Properties predicted by machine learning for real and hypothetical materials (not simulated directly):

We ran ML-r2SCAN on RbK₂Mg₂F₇ (space group I4/mmm) and found that its predicted band gap is 7.6 eV.
When Rh$_{2}$P in contact with AlSb(001) is calculated with ML-r2SCAN with HSE06 band edges (remark: this method failed a lab check), the E$_{c}$ − E$_{F}$ at the interface is 1.0 eV.
We ran ML-r2SCAN on CaCdGe2O6 (space group Pnma) and found that its rigidity modulus is 82 GPa.
When a-Al$_{0.51}$Sr$_{0.22}$Si$_{0.19}$Sc$_{0.08}$O$_{1.48}$ is calculated with an ML model of a learned potential, the mass per unit volume is 3.2 g/cm3.
When RaGaNbO$_{5}$ (radium gallium niobium oxide) (space group C2/c) is calculated with ML-HSE06, the predicted band gap is 4.4 eV.
We ran ML-r2SCAN on the (001) surface of SnO$_{2}$ (tin dioxide) (space group Cmcm) and found that its valence band maximum below the vacuum level is 7.5 eV.
When La2VNdP2O2 (space group P-4m2) is calculated with ML-r2SCAN, the bulk elastic modulus is 86 GPa.
We ran ML-HSE06 on MgGa$_{2}$Ge$_{3}$Te$_{2}$Se$_{6}$ (space group P-1) and found that its ε$_{∞}$ is 7.7.
When migration of the Ge vacancy in NaY$_{8}$V$_{14}$Ge$_{15}$ (sodium yttrium vanadium germanide) (space group Cm) (path: the easiest) is calculated with ML-r2SCAN on a learned potential's paths, the activation barrier for hopping is 1.5 eV.
When Ca$_{6}$N$_{3}$HCl$_{2}$ (space group P-3m1) is calculated with ML-r2SCAN, the conduction-band effective mass is 1.0 m_0.
When a-Si$_{0.51}$Hf$_{0.39}$Zr$_{0.1}$O$_{x}$ is calculated with ML-r2SCAN+rVV10 (remark: a learned potential made the glass), the density (d) is 5.1 g/cm3.
When SrCa$_{2}$H$_{6}$ (strontium calcium hydride) (space group Immm) is calculated with ML-r2SCAN, the conduction-band effective mass is 0.5 m_0.
We ran ML-r2SCAN+D3 on a-Ge$_{0.58}$Te$_{0.42}$ (remark: a learned potential made the glass) and found that its predicted band gap (tail states excluded) is 1.0 eV.
When Sm$_{2}$Hf$_{2}$SnTe$_{3}$Pt$_{3}$S$_{12}$ (space group C2/m) is calculated with ML-HSE06 (remark: 4f levels left out), the predicted band gap is 1.2 eV.
When the neutral O vacancy in NbSbO$_{4}$ (space group P2$_{1}$/c) (O-rich conditions) is calculated with ML-r2SCAN, the formation enthalpy is 4.3 eV.
We ran ML-r2SCAN+rVV10 on a-Si$_{0.68}$Ca$_{0.25}$Hf$_{0.07}$O$_{1.75}$ (remark: a learned potential made the glass) and found that its density (d) is 3.0 g/cm3.
We ran ML-r2SCAN+U on Rb$_{2}$KAlF$_{6}$ (rubidium potassium aluminum fluoride) (space group P-1) and found that its rigidity modulus is 18 GPa.
We ran ML-HSE06 on a N substitutional on O in KPO$_{3}$ (potassium metaphosphate) (space group P2$_{1}$/c) (remark: further charges may be stable) and found that its charge-state transition level (0/-) referenced to the VBM is 2.6 eV.
When an As-on-Al antisite defect in ordered AlAs$_{0.75}$P$_{0.25}$ (space group P-43m) is calculated with ML-HSE06 (remark: further charges may be stable), the charge-state transition level (+/0) referenced to the VBM is 1.2 eV.
We ran ML-r2SCAN with HSE06 band edges on TiAl in contact with F-terminated diamond(111) (remark: this method failed a lab check) and found that its E$_{c}$ − E$_{F}$ at the interface is 0.7 eV.
We ran ML-r2SCAN+rVV10 with HSE06 band edges on interstitial H in CdTe (cadmium telluride) (space group F-43m) (at the allowed chemical potentials that minimize its formation energy) (remark: further charges may be stable) and found that its energy of defect formation with the Fermi level at the gap centre is 1.9 eV.
When a-SiO$_{2}$/a-HfO$_{2}$ (oxide layer: 75% Ba + 25% Ca) is calculated with ML-r2SCAN (remark: a learned potential made the glass; this method failed a lab check; the HfO2 is largely crystalline), the V$_{th}$ shift is -1.28 V.
When TiN(100)/single-layer PdSe$_{2}$ is calculated with ML-r2SCAN+rVV10, the unrelaxed work of adhesion is 1.4 J m-2.
We ran ML-r2SCAN+rVV10 with HSE06 band edges on the interface between Pb(001) and lithium niobate-structured LiTaO$_{3}$(11−20) and found that its E$_{c}$ − E$_{F}$ at the interface is 0.9 eV.
When Pb$_{2}$Te$_{3}$ (lead telluride) (space group Fdd2) is calculated with ML-r2SCAN, the average lattice thermal conductivity κ$_{L}$ at 300 K without isotope scattering (Boltzmann transport equation, r2SCAN) is 0.3 W/mK.
We ran ML-r2SCAN with HSE06 band edges on I on S's site in CuGeAsS (space group R3m) (remark: further charges may be stable) and found that its charge-state transition level (+/0) referenced to the VBM is 0.4 eV.
We ran ML-r2SCAN+rVV10 with HSE06 band edges on a Hf substitutional on H in Tl$_{2}$H$_{2}$S (space group C2/m) (remark: further charges may be stable) and found that its charge-state transition level (+/0) referenced to the VBM is 1.4 eV.
When the Hg vacancy in Hg$_{2}$CdS$_{3}$ (mercury cadmium sulfide) (space group Cmc2$_{1}$) (at the allowed chemical potentials that minimize its formation energy) is calculated with ML-r2SCAN with HSE06 band edges (remark: further charges may be stable), the energy of defect formation with the Fermi level at the gap centre is 1.7 eV.
We ran ML-r2SCAN on Ru in Ni at 850 K and found that its free energy of solute segregation to grain boundaries is -0.2 eV.
We ran ML-HSE06 + spin-orbit coupling on In0.125Al0.8125Ga0.0625As0.0625P0.9375/In0.0625Al0.9375As0.9375Sb0.0625 on GaAs(001) (remark: this method failed a lab check) and found that its conduction band offset of the second layer with respect to the first layer is 0.3 eV.
We ran ML-r2SCAN+rVV10 on a-Ge$_{0.29}$Se$_{0.27}$Nb$_{0.25}$Ta$_{0.19}$ (remark: a learned potential made the glass) and found that its E-modulus is 87 GPa.
When intermetallic Y$_{6}$Al$_{15}$Pd$_{9}$Rh$_{2}$ (space group Ibam) is calculated with ML-r2SCAN, the electrical resistivity at 300 K is 56 μΩ-cm.